Estimates for ideal, clean interfaces

Calculations on the tetragonal Hf$_3$Si$_2$ (100)/monoclinic LaVO$_4$ (001) interface with ML-estimated r2SCAN+rVV10 (remark: this method failed a lab check: work of separation) yield a W$_{sep}$ of 2.6 J m⁻².

Calculations on the rhombohedral PdCoO$_2$ (0001)/hexagonal Ru (10$\bar{1}$1) interface with ML-estimated r2SCAN+rVV10 yield a W$_{sep}$ of 5.7 J m⁻².

With ML-estimated r2SCAN+rVV10, we obtain for the cubic ZrRh$_3$ (110)/trigonal MgBr$_2$ (0001) interface (remark: this method failed a lab check: work of separation) a W$_{sep}$ of 0.6 J m⁻².

Calculations on Zn (0001) bonded to V$_2$O$_5$ (001) with ML-estimated r2SCAN+rVV10 (remark: this method failed a lab check: a work of adhesion's change between two substrates) yield a W$_{sep}$ of 0.7 J m⁻².

Calculations on Nb (110) bonded to MgO (110) with ML-estimated r2SCAN+rVV10 (remark: this method failed a lab check: a work of adhesion's change between two substrates) yield a W$_{sep}$ of 2.1 J m⁻².

Calculations on the cubic ScAl$_3$ (110)/rutile IrO$_2$ (110) interface with ML-estimated r2SCAN+rVV10 yield a W$_{sep}$ of 4.1 J m⁻².

Calculations on the body-centered tetragonal In (101)/monoclinic HfZrO$_4$ (10$\bar{2}$) [ferroelectric hafnia (210)] interface with ML-estimated r2SCAN+rVV10 (remark: this method failed a lab check: work of separation) yield a W$_{sep}$ of 0.8 J m⁻².

Calculations on the cubic ScAl$_3$ (110)/monoclinic TaSe$_3$ (10$\bar{2}$) interface with ML-estimated r2SCAN+rVV10 yield a W$_{sep}$ of 1.5 J m⁻².

With ML-estimated r2SCAN+rVV10, we obtain for the hexagonal Nb$_3$Se$_4$ (10$\bar{1}$0)/orthorhombic Pb$_2$OClF (001) interface (remark: this method failed a lab check: work of separation) a W$_{sep}$ of 0.8 J m⁻².

Calculations on the tetragonal LiOH (001)/Ruddlesden-Popper Ca$_3$Ti$_2$O$_7$ (100) interface with ML-estimated r2SCAN+rVV10 yield a W$_{sep}$ of 0.8 J m⁻².

Calculations on the fluorite-type NiSi$_2$ (111)/tetragonal CdSiAs$_2$ (110) interface with ML-estimated r2SCAN+rVV10 (remark: this method failed a lab check: work of separation) yield a W$_{sep}$ of 1.2 J m⁻².

Calculations on the orthorhombic ScGe (111)/PbFCl-type BaHCl (001) interface with ML-estimated r2SCAN+rVV10 (remark: this method failed a lab check: work of separation) yield a W$_{sep}$ of 0.6 J m⁻².